Estimates for ideal, clean interfaces

We ran estimated r2SCAN+rVV10 on V(110) on top of CdF<sub>2</sub>(110) (remark: this method failed a lab check: a work of adhesion's change between two substrates) and found that its work of separation W<sub>sep</sub> is 2.8 J m⁻².

We ran estimated r2SCAN+rVV10 on Cmcm NbB(001) with a P6<sub>2</sub>22 TaGe<sub>2</sub>(0001) overlayer and found that its work of separation W<sub>sep</sub> is 3.93 J m⁻².

When Pnma LaYO<sub>3</sub>(001) with a P-4m2 CdZnTe<sub>2</sub>(100) [zincblende (110)] overlayer is calculated with estimated r2SCAN+rVV10, the work of separation W<sub>sep</sub> is 1.14 J m⁻².

When I4<sub>1</sub>/a HfGeO<sub>4</sub>(001) with an I4<sub>1</sub>md NbP(001) overlayer is calculated with estimated r2SCAN+rVV10 (remark: this method failed a lab check: work of separation), the work of separation W<sub>sep</sub> is 2.68 J m⁻².

We ran estimated r2SCAN+rVV10 on Pnnm Pd2B(110) on Pnma NiSi(011) and found that its work of separation W<sub>sep</sub> is 2.56 J m⁻².

When C2/m MnPS<sub>3</sub>(001) with a Fddd Ag<sub>2</sub>SO<sub>4</sub>(001) overlayer is calculated with estimated r2SCAN+rVV10, the work of separation W<sub>sep</sub> is 0.44 J m⁻².

We ran estimated r2SCAN+rVV10 on Fm-3m SnTe(100) with an I4/mmm Ba<sub>2</sub>HfS<sub>4</sub>(001) overlayer and found that its work of separation W<sub>sep</sub> is 0.5 J m⁻².

We ran estimated r2SCAN+rVV10 on Im-3m Cs(111) with a P6<sub>3</sub>/mmc Hf<sub>2</sub>S(0001) overlayer and found that its work of separation W<sub>sep</sub> is 1.34 J m⁻².

We ran estimated r2SCAN+rVV10 on Immm V<sub>3</sub>B<sub>4</sub>(001) with a P-6m2 NbN(10-12) overlayer and found that its work of separation W<sub>sep</sub> is 5.36 J m⁻².

We ran estimated r2SCAN+rVV10 on P6<sub>3</sub>/mmc Cd(10-11) with a P-62m Yb<sub>3</sub>Si<sub>5</sub>(10-11) overlayer and found that its work of separation W<sub>sep</sub> is 1.66 J m⁻².

We ran estimated r2SCAN+rVV10 on Fd-3m Si(111) with a Pm-3m TiIr<sub>3</sub>(100) overlayer (remark: this method failed a lab check: work of separation) and found that its work of separation W<sub>sep</sub> is 4.58 J m⁻².

When Fd-3m LaRh<sub>2</sub>(100) with a C2/c Cu<sub>6</sub>Sn<sub>5</sub>(001) overlayer is calculated with estimated r2SCAN+rVV10, the work of separation W<sub>sep</sub> is 2.98 J m⁻².